In0.125Ga0.875P/In0.25Al0.75P on Ge(110) by ML-HSE06+SOC (remark: this method failed a lab check) => valence band offset E_v(In₀.₁₂₅Ga₀.₈₇₅P) − E_v(In₀.₂₅Al₀.₇₅P) 0.5 eV
MgLiAs (space group No. 129) by ML-r2SCAN+rVV10 (remark: without LO-TO splitting) => highest phonon wavenumber at q = 0 (without LO–TO splitting) 380 1/cm
R3̄m KHoS₂(0001)/Cmcm RbCuS(100) junction by ML-r2SCAN+rVV10 with HSE06 band edges (remark: 4f levels left out) => valence band offset E_v(KHoS₂) − E_v(RbCuS) 0.1 eV
monolayer ZrS2 on TiN(100) by ML-r2SCAN+rVV10 => energy per unit area to separate the interface into unrelaxed slabs 1.1 J/m^2
NbScMg₂O₆ (space group No. 146), scandium vacancy (V_{Sc}), at the allowed chemical potentials that minimize its formation energy by ML-r2SCAN with HSE06 band edges (remark: further charges may be stable) => E_form (E_F at midgap) 2.4 eV
amorphous Co74P26 oxide by ML-r2SCAN meta-GGA (remark: a learned potential made the glass) => ε_s 10
single-layer GaS on an Al(111) electrode by ML-r2SCAN+rVV10 with HSE06 band edges (remark: this method failed a lab check) => Schottky barrier height for electrons 0.6 eV
Sc₉Si₂O₁₅(CH₃)₂(BO₃) (space group No. 2), (0001) surface by ML-r2SCAN+U+rVV10 => ionization potential (IP) 5.5 eV
CdSiN₂ (space group No. 33), temperature: 300 by ML-r2SCAN meta-GGA => r2SCAN-BTE orientationally averaged lattice thermal conductivity at 300 K in the isotopically pure limit 27 W m⁻¹ K⁻¹
Pnma BaCl₂(001)/Cmc2₁ Ag₅SbS₄(010) junction, fit 2 by ML-r2SCAN+rVV10 with HSE06 band edges => valence band offset E_v(BaCl₂) − E_v(Ag₅SbS₄) -1.8 eV
a-Ge₂₆S₄₀Te₃₄ by ML-r2SCAN+rVV10 (remark: a learned potential made the glass) => formation energy per atom (E_form) -0.1 eV per atom
junction between SiGe (Ge content 43.75%) and Ge on Si₀.₈₇₅Sn₀.₁₂₅(001) by ML-HSE06+SOC (remark: this method failed a lab check) => conduction band offset E_c(Ge) − E_c(Si₀.₅₆₂₅Ge₀.₄₃₇₅) 0.3 eV
CdAg₃Na₃Cl₈ (space group No. 166) by ML-r2SCAN meta-GGA => clamped-ion permittivity ε_∞ computed with the r2SCAN functional 3.1
NbNi3 on ZnTe(110) by ML-r2SCAN meta-GGA => energy per unit interface area 1.2 J/m^2
junction between GaAsSb (Sb content 93.75%) and In₀.₆₈₇₅Al₀.₃₁₂₅As₀.₈₇₅P₀.₁₂₅ on InP(001) by ML-HSE06+SOC (remark: this method failed a lab check) => conduction band offset E_c(In₀.₆₈₇₅Al₀.₃₁₂₅As₀.₈₇₅P₀.₁₂₅) − E_c(GaAs₀.₀₆₂₅Sb₀.₉₃₇₅) -0.5 eV
SnCaSe₃ (space group No. 148) by ML-HSE06 hybrid DFT => optical permittivity ε_opt 7.1
CoMn₃Ta₂ (202̄5) surface (space group No. 166) by ML-r2SCAN meta-GGA => work function Φ 4.1 eV
ZnAlON (space group Pmc21), Li on Zn's site by ML-r2SCAN with HSE06 band edges (remark: further charges may be stable) => (0/−1) acceptor level above the valence band 1.3 eV
P6̄m2 MoC(101̄0) deposited on Cmcm Ta₃N₅(110) by ML-r2SCAN+rVV10 (remark: this method failed a lab check) => work of separation W_sep 2.1 J/m^2
SrLa2Cd3SnO5 (space group P1), at 300 K by ML-r2SCAN meta-GGA => isotopically pure κ_ph 1.9 W m⁻¹ K⁻¹
a-Si₆₃B₃₇ (density 2.428 g/cm³) by ML-r2SCAN+rVV10 (remark: a learned potential made the glass) => formation energy per atom (E_form) 0.3 eV per atom
Ca15ZnS16 (space group Pnna) by ML-r2SCAN meta-GGA => effective hole mass 1.3 m_e
amorphous 40.9Ta₂O₅-54ZrO₂-5.1Sc₂O₃ (mol%) by ML-r2SCAN+rVV10 (remark: a learned potential made the glass) => Young's modulus (Y) 110 GPa
largely disordered Al₃Hf gate on a-HfSiO₄ by ML-r2SCAN meta-GGA (remark: a learned potential made the glass; this method failed a lab check) => effective gate work function φ_m,eff 3.9 eV